Estimated by a model fitted to DFT

Q: What does estimated HSE06 hybrid DFT give for N on O's site next to Na on Hf's site in monoclinic HfO2 (P21/c) (remark: shallow levels aren't counted)?
A: The (0/-1) charge transition level above the VBM is 2.28 eV.

Task: estimate the estimated HSE06 hybrid DFT result for a Li dopant on a Ga site complexed with a Cl dopant on an O site (LiGa–ClO) in beta-gallia (C2/m) (remark: shallow levels aren't counted).
Answer: (+1/0) charge transition level above the VBM 1.15 eV

Task: estimate the surrogate HSE06 hybrid DFT result for S on a lattice site complexed with Ag on a lattice site (SSi–AgSi) in diamond cubic elemental silicon (Fd-3m) (remark: shallow levels aren't counted).
Answer: (+2/+1) charge transition level above the VBM 0.02 eV

Q: What does surrogate HSE06 hybrid DFT give for a Sc dopant on a Si site complexed with an As dopant on a Si site (ScSi–AsSi) in alpha-quartz silicon(IV) oxide (remark: shallow levels aren't counted)?
A: The (0/-2) charge transition level above the VBM is 5.36 eV.